Estimated by a model fitted to DFT

ML-predicted r2SCAN+rVV10 gives Rh(111) deposited on FeB-type TiB(210) (remark: this method has passed no lab check, and failed one on pairs that react) a work of separation W$_{sep}$ of 5.39 J/m2.
ML-predicted r2SCAN+rVV10 predicts that a CaF2-type NiSi$_{2}$(111)/rhombohedral YOF(0001) stack (remark: this method failed a lab check: work of separation) has a work of separation W$_{sep}$ of 0.39 J/m2.